junction between YScO₃ and AgNbO₃ (substrate: Sr₀.₅Pb₀.₅ZrO₃(001))
functional: an ML model of a dielectric-dependent hybrid with spin–orbit coupling
remark: this method failed a lab check
electron barrier from the first layer into the second: -3.25 eV

junction between SrₓPb₁₋ₓTiO₃ (x = 0.5) and LaAlₓSc₁₋ₓO₃ (x = 0.25) (substrate: BiInO₃(001))
functional: an ML model of a dielectric-dependent hybrid with spin–orbit coupling
remark: this method failed a lab check
electron barrier from the first layer into the second: 2.61 eV

junction between CaZrO₃ and KTaO₃ (substrate: K₀.₅Na₀.₅TaO₃(001))
functional: an ML model of a dielectric-dependent hybrid with spin–orbit coupling
remark: this method failed a lab check
electron barrier from the first layer into the second: -2.19 eV

LaScO3/K0.5Ag0.5TaO3 on BiAl0.25Sc0.75O3(001)
functional: an ML model of a dielectric-dependent hybrid with spin–orbit coupling
remark: this method failed a lab check
electron barrier from the first layer into the second: -2.48 eV

junction between Ba₀.₅Sr₀.₅Hf₀.₇₅Ti₀.₂₅O₃ and YScO₃ (substrate: Ba₀.₅Pb₀.₅SnO₃(001))
functional: an ML model of a dielectric-dependent hybrid with spin–orbit coupling
remark: this method failed a lab check
electron barrier from the first layer into the second: 1.93 eV

Ca0.5Pb0.5SnO3/KTaO3 on SrSn0.5Ti0.5O3(001)
functional: an ML model of a dielectric-dependent hybrid with spin–orbit coupling
remark: this method failed a lab check
electron barrier from the first layer into the second: -0.43 eV

junction between β-(InₓGa₁₋ₓ)₂O₃ (x = 0.25) and β-(AlₓGa₁₋ₓ)₂O₃ (x = 0.625) (substrate: β-Ga₂O₃(001))
functional: an ML model of a dielectric-dependent hybrid with spin–orbit coupling
remark: this method failed a lab check
electron barrier from the first layer into the second: 1.42 eV

junction between β-Al₁.₂₅In₀.₂₅Ga₀.₅O₃ and β-Al₁.₂₅In₀.₅Ga₀.₂₅O₃ (substrate: β-Al₀.₅Ga₁.₅O₃(010))
functional: an ML model of a dielectric-dependent hybrid with spin–orbit coupling
remark: this method failed a lab check
electron barrier from the first layer into the second: -0.40 eV

junction between CaHfO₃ and AgTaO₃ (substrate: PrScO₃(001))
functional: an ML model of a dielectric-dependent hybrid with spin–orbit coupling
remark: this method failed a lab check
electron barrier from the first layer into the second: -2.43 eV

junction between Sr₀.₅Pb₀.₅Hf₀.₂₅Ti₀.₇₅O₃ and BaₓPb₁₋ₓTiO₃ (x = 0.5) (substrate: SrTiO₃(001))
functional: an ML model of a dielectric-dependent hybrid with spin–orbit coupling
remark: this method failed a lab check
electron barrier from the first layer into the second: -0.17 eV

β-Al0.75Ga1.25O3/β-Al0.5In0.25Ga1.25O3 on β-Al0.5Ga1.5O3(010)
functional: an ML model of a dielectric-dependent hybrid with spin–orbit coupling
remark: this method failed a lab check
electron barrier from the first layer into the second: -0.60 eV

K0.5Na0.5TaO3/AgTaO3 on KSbO3(001)
functional: an ML model of a dielectric-dependent hybrid with spin–orbit coupling
remark: this method failed a lab check
electron barrier from the first layer into the second: 0.06 eV

β-In0.25Ga1.75O3/β-Al0.25In0.25Ga1.5O3 on β-In2O3(010)
functional: an ML model of a dielectric-dependent hybrid with spin–orbit coupling
remark: this method failed a lab check
electron barrier from the first layer into the second: 0.17 eV

junction between β-(AlₓGa₁₋ₓ)₂O₃ (x = 0.375) and β-AlGaO₃ (substrate: β-Al₀.₂₅In₀.₅Ga₁.₂₅O₃(001))
functional: an ML model of a dielectric-dependent hybrid with spin–orbit coupling
remark: this method failed a lab check
electron barrier from the first layer into the second: 0.25 eV

β-Al1.25In0.25Ga0.5O3/β-Al0.75Ga1.25O3 on β-Ga2O3(001)
functional: an ML model of a dielectric-dependent hybrid with spin–orbit coupling
remark: this method failed a lab check
electron barrier from the first layer into the second: -0.03 eV

β-Al1.5In0.5O3/β-Al1.25In0.25Ga0.5O3 on β-Ga2O3(010)
functional: an ML model of a dielectric-dependent hybrid with spin–orbit coupling
remark: this method failed a lab check
electron barrier from the first layer into the second: -0.06 eV

KNb0.5Sb0.5O3/SrSnO3 on AgSbO3(001)
functional: an ML model of a dielectric-dependent hybrid with spin–orbit coupling
remark: this method failed a lab check
electron barrier from the first layer into the second: -0.31 eV

junction between BaHfₓTi₁₋ₓO₃ (x = 0.25) and LaInO₃ (substrate: BiScO₃(001))
functional: an ML model of a dielectric-dependent hybrid with spin–orbit coupling
remark: this method failed a lab check
electron barrier from the first layer into the second: 1.54 eV

junction between SrₓPb₁₋ₓSnO₃ (x = 0.5) and PbTiO₃ (substrate: SrTiO₃(001))
functional: an ML model of a dielectric-dependent hybrid with spin–orbit coupling
remark: this method failed a lab check
electron barrier from the first layer into the second: -0.56 eV

junction between KₓNa₁₋ₓTaO₃ (x = 0.5) and CaTiO₃ (substrate: LSAT(001))
functional: an ML model of a dielectric-dependent hybrid with spin–orbit coupling
remark: this method failed a lab check
electron barrier from the first layer into the second: 0.10 eV

junction between AgSbO₃ and BiGaO₃ (substrate: SrTiO₃(001))
functional: an ML model of a dielectric-dependent hybrid with spin–orbit coupling
remark: this method failed a lab check
electron barrier from the first layer into the second: 2.51 eV

Ba0.5Pb0.5TiO3/BaTi0.5Ge0.5O3 on Ba0.5Pb0.5SnO3(001)
functional: an ML model of a dielectric-dependent hybrid with spin–orbit coupling
remark: this method failed a lab check
electron barrier from the first layer into the second: 0.73 eV

junction between KTaO₃ and PbHfₓSn₁₋ₓO₃ (x = 0.25) (substrate: SrSnO₃(001))
functional: an ML model of a dielectric-dependent hybrid with spin–orbit coupling
remark: this method failed a lab check
electron barrier from the first layer into the second: 0.44 eV

junction between LaAlₓSc₁₋ₓO₃ (x = 0.25) and SrZrₓSn₁₋ₓO₃ (x = 0.75) (substrate: LaScO₃(001))
functional: an ML model of a dielectric-dependent hybrid with spin–orbit coupling
remark: this method failed a lab check
electron barrier from the first layer into the second: -0.49 eV

junction between β-AlInₓGa₁₋ₓO₃ (x = 0.25) and β-Al₁.₅In₀.₂₅Ga₀.₂₅O₃ (substrate: β-Ga₂O₃(2̄01))
functional: an ML model of a dielectric-dependent hybrid with spin–orbit coupling
remark: this method failed a lab check
electron barrier from the first layer into the second: 0.38 eV

junction between Sr₀.₅Pb₀.₅Sn₀.₇₅Ti₀.₂₅O₃ and KₓAg₁₋ₓTaO₃ (x = 0.5) (substrate: KNbO₃(001))
functional: an ML model of a dielectric-dependent hybrid with spin–orbit coupling
remark: this method failed a lab check
electron barrier from the first layer into the second: -0.94 eV

SrTiO3/La0.5Y0.5Sc0.5Lu0.5O3 on K0.5Na0.5Ta0.25Nb0.75O3(001)
functional: an ML model of a dielectric-dependent hybrid with spin–orbit coupling
remark: this method failed a lab check
electron barrier from the first layer into the second: 3.18 eV

junction between BaₓPb₁₋ₓZrO₃ (x = 0.5) and Ba₀.₅Sr₀.₅Hf₀.₇₅Sn₀.₂₅O₃ (substrate: LaScO₃(001))
functional: an ML model of a dielectric-dependent hybrid with spin–orbit coupling
remark: this method failed a lab check
electron barrier from the first layer into the second: 1.29 eV

junction between LaGaₓLu₁₋ₓO₃ (x = 0.75) and YLuO₃ (substrate: LaScO₃(001))
functional: an ML model of a dielectric-dependent hybrid with spin–orbit coupling
remark: this method failed a lab check
electron barrier from the first layer into the second: 0.64 eV

junction between BaₓPb₁₋ₓTiO₃ (x = 0.5) and BaₓSr₁₋ₓTiO₃ (x = 0.5) (substrate: Ca₀.₅Pb₀.₅Zr₀.₅Ge₀.₅O₃(001))
functional: an ML model of a dielectric-dependent hybrid with spin–orbit coupling
remark: this method failed a lab check
electron barrier from the first layer into the second: 0.08 eV

junction between AgTaO₃ and Sr₀.₅Ca₀.₅Sn₀.₂₅Ti₀.₇₅O₃ (substrate: BaSn₀.₂₅Ge₀.₇₅O₃(001))
functional: an ML model of a dielectric-dependent hybrid with spin–orbit coupling
remark: this method failed a lab check
electron barrier from the first layer into the second: 0.04 eV

BaZr0.5Ti0.5O3/Ba0.5Pb0.5SnO3 on Sr0.5Pb0.5Zr0.75Ge0.25O3(001)
functional: an ML model of a dielectric-dependent hybrid with spin–orbit coupling
remark: this method failed a lab check
electron barrier from the first layer into the second: -1.01 eV